Machine-learning estimates, not calculations

Formula	Space group	System	Method	Result
bixbyite In2O3	Ia-3	Re_In substitutional defect adjacent to the Ga-on-O substitution	ML-predicted HSE06	binding energy for Ga_O(+5) + Re_In(+3) → Ga_O–Re_In(+8) -3.12 eV
α-Al2O3	R-3c	Ta replacing an Al atom beside C replacing an O atom	estimated HSE06	binding energy for C_O(+6) + Ta_Al(+2) → C_O–Ta_Al(+8) -3.5 eV
ferroelectric orthorhombic hafnia	-	interstitial vanadium adjacent to rhenium replacing hafnium	estimated DFT-HSE06	association energy (isolated defects minus complex) for neutral pair from neutral constituents 1.1 eV
alpha-GaN	-	Na_Ga substitution next to S at a N site	estimated HSE06	association energy for Na_Ga(0) + S_N(+1) → Na_Ga–S_N(+1) 0.74 eV
wurtzite ZnO	-	complex of La substituting for Zn and Cu occupying one Zn site at nearest-neighbour separation	surrogate HSE06	neutral complex dissociation energy 0.46 eV
zircon, ZrSiO4	-	germanium at a silicon site beside carbon in place of one oxygen atom	ML-predicted HSE06	stabilization energy of the pair in C_O(+2) + Ge_Si(0) → C_O–Ge_Si(+2) 1.21 eV
bulk 2H-MoS2	-	Nb on Mo's site next to Te on S's site	ML-predicted HSE06	energy released by the reaction Nb_Mo(-1) + Te_S(0) → Nb_Mo–Te_S(-1) 0 eV
zinc-blende ZnSe	-	Br_Se substitutional defect and the Si-on-Se substitution on neighbouring sites	ML-HSE06	association energy for Br_Se(+1) + Si_Se(-1) → Br_Se–Si_Se(0) 0.52 eV
CuAu-type InGaAs2	-	first-neighbour pair formed by Sn on the In sublattice and the Nb-on-In substitution, an ordered alloy	ML-HSE06	binding energy (positive if they attract) (Fermi level at the valence band's top) -0.51 eV
4H-SiC	-	complex of Sr on the Si sublattice and Be on the Si sublattice at nearest-neighbour separation	estimated HSE06	binding energy (positive if they attract) (Be_Si(-2) + Sr_Si(-2) → Be_Si–Sr_Si(-4)) -1.33 eV
β-Ga2O3	-	silicon on the gallium site paired with a silicon atom occupying a gallium site	surrogate HSE06	neutral-state association energy -0.3 eV
zinc-blende SiGe	-	1NN complex of an interstitial Na atom with a single Zn atom replacing Ge, an ordered alloy	estimated HSE06	pair binding energy (Zn_Ge(-2) + Na_i(+1) → Zn_Ge–Na_i(-1)) 0.86 eV
anatase TiO2	I41/amd	Sc on the Ti site beside P replacing an O atom	estimated HSE06	charge-neutral pair binding energy 2.06 eV
alpha-quartz SiO2	P3221	Cu on Si's site next to Zn on Si's site	ML-estimated HSE06	stabilization energy of the pair in Cu_Si(-2) + Zn_Si(-2) → Cu_Si–Zn_Si(-4) -1.82 eV
hafnon, HfSiO4	-	nearest-neighbour pair of the H_i defect and one B atom in place of a host Hf atom	ML-estimated HSE06	binding energy (attraction positive) for B_Hf(-3) + H_i(-1) → B_Hf–H_i(-4) 0.17 eV
C	Fd-3m	substitutional germanium on the carbon sublattice paired with a nickel interstitial	surrogate HSE06	pair binding energy at total charge -1 0.63 eV